Neural-network predictions for known or invented materials:

| Formula | Space group | Case | Theory | Remark | Result |
|---|---|---|---|---|---|
| YRh5 on GaN(0001) | - | - | ML-r2SCAN | - | specific interface energy γi 0.43 J/m^2 |
| NiS2O7 | P2_1/c | - | ML-r2SCAN | - | predicted VBM–CBM gap 3.22 eV |
| a-Ga-S-Ag-Se (26 at.% S, 22 at.% Ag and 8 at.% Se, balance Ga) | - | - | ML-r2SCAN | a learned potential made the glass | static dielectric constant 18.8 |
| Ba5Au2AlZn2 | P4/mbm | - | ML-r2SCAN | - | formation energy per atom -0.40 eV/atom |
| hexagonal BaTiSi3O9 (0001)/SiC (110) (F-43m) | - | - | ML-r²SCAN+rVV10 | this method failed a lab check | work of interfacial separation 2.38 J/m^2 |
| Fddd InOF(100) on I4/mcm TiSb2(112) | - | - | ML-r²SCAN+rVV10 | this method failed a lab check | work of interfacial separation 1.70 J/m^2 |
| ZrGa2 on InAlAs2(001) | - | - | ML-r²SCAN with HSE06 band edges | this method failed a lab check | ΦBn 0.48 eV |
| tripotassium orthovanadate | I-42m | (001) facet | ML-r2SCAN | - | ionisation energy 4.35 eV |